Li-Sc-Os compound LiSc2Os in Fm-3m, cubic
functional: ML-r2SCAN
electrical resistivity at 300 K: 24.5 micro-ohm cm

Sc-Rh compound ScRh in Pm-3m, cubic
functional: ML-r2SCAN
electrical resistivity at 300 K: 4.08 micro-ohm cm

Gd7As4 in C2/m
functional: ML-PBEsol
electrical resistivity at 300 K: 119 micro-ohm cm

sodium titanium hafnium fluoride (NaTi3Hf4F8) in R-3m, rhombohedral
functional: ML-PBEsol
electrical resistivity at 300 K: 89 micro-ohm cm

Gd2Mg4Ag2Ge in P-62m
functional: ML-r2SCAN
electrical resistivity at 300 K: 43.6 micro-ohm cm

Sc3Ti3FeIrOs4 in Pmm2
functional: ML-r2SCAN
electrical resistivity at 300 K: 6.8 micro-ohm cm

Ca2CuAu7 in P-4m2
functional: ML-PBEsol
electrical resistivity at 300 K: 16.4 micro-ohm cm

Ni3In2Si4 in Imm2
functional: ML-r2SCAN
electrical resistivity at 300 K: 15.0 micro-ohm cm

Pa2Ni9P in P4/mmm
functional: ML-r2SCAN
electrical resistivity at 300 K: 43.9 micro-ohm cm

promethium magnesium germanide (PmMgGe) in I4/mmm, tetragonal
functional: ML-r2SCAN
electrical resistivity at 300 K: 44.5 micro-ohm cm

LaB2C in Pbam
functional: ML-r2SCAN
electrical resistivity at 300 K: 44.1 micro-ohm cm

titanium magnesium carbide (Ti5Mg2C3) in R-3m, rhombohedral
functional: ML-PBEsol
electrical resistivity at 300 K: 22.1 micro-ohm cm

Ti4OTa in P2/m, monoclinic
functional: ML-r2SCAN
electrical resistivity at 300 K: 46.3 micro-ohm cm

Zr-Ir-Al compound ZrIrAl in Pnma, orthorhombic
functional: ML-PBEsol+SOC
electrical resistivity at 300 K: 64 micro-ohm cm

Ti-Pt compound TiPt3 in P4/mmm, tetragonal
functional: ML-r2SCAN
electrical resistivity at 300 K: 16.7 micro-ohm cm

CuSi12Mo10Pt in P4/mmm, tetragonal
functional: ML-r2SCAN
electrical resistivity at 300 K: 30.3 micro-ohm cm